Surrogate-model predictions

When nitrogen at an oxygen site paired with a missing oxygen atom in polar orthorhombic HfO2 (Pca21) is calculated with ML-predicted HSE06, the binding energy of the pair in charge state +7 is -0.8 eV.